# Neural-network predictions for known or invented materials

[ML-HSE06] Sr6YSc2AlN8 (Pnna): optical dielectric constant = 5.34
[ML-r2SCAN+rVV10 with HSE06 band edges] tetragonal NbO2 (100)/trigonal BaMg2Sb2 (10-11) heterojunction: VBM of NbO2 relative to BaMg2Sb2 = -0.99 eV